Calculated results with some random noise added

zinc-blende GaAs in F-43m, Mg on Ga's site next to interstitial H by approximate HSE06 → binding energy of the neutral pair 2.22 eV
cubic Y2O3 in Ia-3, Si occupying one Y site immediately neighbouring N occupying one O site by approximate HSE06 → charge transition level (+2/+1) below the conduction band minimum 3.83 eV
monoclinic HfO2, Ti occupying one Hf site with Mg on the Hf sublattice as its nearest neighbour by approximate HSE06 → energy of the -2/-3 transition above the valence band top 4.48 eV
GeO2, -4 state of Si(Ge) diffusing via V(Ge), rutile by approximate r2SCAN → migration barrier (along [0 0 1]) 2.77 eV